Neural-network predictions for known or invented materials (not first-principles results):

compound; space group; system; method; remark; result
Ag3SbS4; I-42m; Ag migration by the vacancy mechanism, charge: 1, path: the easiest; ML-HSE06 on a learned potential's paths; -; migration energy barrier 0.39 eV
Ag3PbRu4O12; R3m; -; ML-r2SCAN meta-GGA; -; predicted energy gap 0.00 eV
amorphous La2O3-SiO2-Y2O3 (34.9 mol% La2O3 and 2.1 mol% Y2O3, balance SiO2); -; -; ML-r2SCAN meta-GGA; a learned potential made the glass; formation energy -3.41 eV atom⁻¹
Au2YCsAs2; P63/mmc; (0001) slab; ML-r2SCAN meta-GGA; -; E_vac − EF 1.34 eV
GeSe2; Fdd2; aluminum substitutional on germanium (AlGe); ML-HSE06 hybrid DFT; further charges may be stable; acceptor level (0/-) above Ev 0.55 eV
amorphous Mg80Zn11Si5Ge4 oxide; -; -; ML-r2SCAN with HSE06's shift; "a learned potential made the glass; this method failed a lab check"; predicted Tauc gap 3.92 eV
MnCuNdTe3; Cmcm; -; ML-r2SCAN meta-GGA; -; bulk modulus B 38.7 GPa
CuAcO2; P21/m; (010) slab, from the bulk band edges; ML-HSE06 hybrid DFT; -; valence band maximum below the vacuum level 4.66 eV
Rh4Pt4ScLa3; P1; -; ML-r2SCAN meta-GGA; -; plasma frequency 2.59 eV
orthorhombic silicon diselenide (100) with a tetragonal dinickel boride (101) overlayer; -; -; ML-r2SCAN+rVV10; this method failed a lab check; interfacial work of separation 1.04 J m⁻²
potassium(110)/zinc gallate (001) (spinel structure); -; -; ML-r2SCAN+rVV10; this method failed a lab check; interfacial work of separation 0.90 J m⁻²
In4AgSbSe8; R3m; neutral missing selenium atom (VSe), Se-rich conditions; ML-r2SCAN meta-GGA; -; formation enthalpy 1.28 eV
Ga5Ta3Na2Si3Ge3; P-3m1; -; ML-r2SCAN meta-GGA; -; predicted energy gap 0.00 eV
ZrIn31Te16S32; Cm; -; ML-HSE06 hybrid DFT; -; predicted energy gap 1.11 eV
GaIn2F5; P4/mmm; F–Ga antisite pair, charge: 0; ML-r2SCAN meta-GGA; -; site-exchange energy for two neighboring atoms 3.65 eV
Sn; Fd-3m; neutral vacancy (VSn), Sn-rich conditions; ML-r2SCAN meta-GGA; -; formation enthalpy 2.26 eV
amorphous Bi53Sc31Hf8Ni8 oxide; -; -; ML-r2SCAN+rVV10; a learned potential made the glass; mass density 7.36 g/cc
AgZrHf4; P4/mmm; -; ML-r2SCAN meta-GGA; -; predicted energy gap 0.00 eV
Gd2Zn2O5; Pna21; interstitial H; ML-r2SCAN with HSE06 band edges; further charges may be stable; donor level (+/0) above Ev 3.32 eV
Zn3Te2Se; Cc; native selenium interstitial (Se_i); ML-r2SCAN+rVV10 with HSE06 band edges; further charges may be stable; donor level (+/0) above Ev 0.23 eV
ordered Sn1.5Ge1.5Se0.5S0.5; I-4m2; -; ML-r2SCAN meta-GGA; -; bulk modulus B 44.1 GPa
I41/a CaWO4(101) on F-43m GaP(110); -; -; ML-r2SCAN+rVV10 with HSE06 band edges; -; valence band offset ΔEv (positive if lower in GaP) -2.77 eV
Ta2Ni on diamond(111); -; -; ML-r2SCAN meta-GGA; -; specific interfacial energy 3.11 J m⁻²
Ti3MgN4; I-4m2; -; ML-r2SCAN meta-GGA; -; predicted energy gap 0.00 eV
IrNi; P-6m2; (10-10) slab; ML-RPBE; -; RPBE adsorption energy of H -0.54 eV
Al16Ga7Mg6; Fm-3m; -; ML-r2SCAN meta-GGA; -; plasma frequency 4.48 eV
NaSiS3; R-3; (10-11) surface; ML-r2SCAN+rVV10; -; valence band maximum below the vacuum level 5.53 eV
amorphous Ta2O5-GeO2 (42.5 mol% GeO2, balance Ta2O5); -; -; ML-r2SCAN meta-GGA; a learned potential made the glass; low-frequency dielectric constant 14.5
amorphous Ge35Se65; -; -; ML-r2SCAN+D3; a learned potential made the glass; formation energy -0.18 eV atom⁻¹
amorphous La65Si22Cu13 oxide; -; -; ML-r2SCAN meta-GGA; a learned potential made the glass; low-frequency dielectric constant 20.0
Sn2Mg2SbN3; C2; (001) slab; ML-r2SCAN+rVV10; -; surface energy per unit area 1.07 J m⁻²
As14H12CoF2O6; P21; -; ML-r2SCAN+rVV10; -; ΔHf -0.59 eV atom⁻¹